Machine-learning estimates, not calculations

ML-predicted HSE06 hybrid DFT run on monoclinic HfO2 (P21/c), Sn on Hf's site next to interstitial Fe (remark: shallow levels aren't counted) finished: transition level ε(+/0) measured from the VBM = 3.57 eV
estimated HSE06 hybrid DFT run on 4H-carborundum (P63mc, #186), Sb–Pt defect pair (SbC–PtC) (remark: shallow levels aren't counted) finished: transition level ε(2+/+) measured from the VBM = 1.17 eV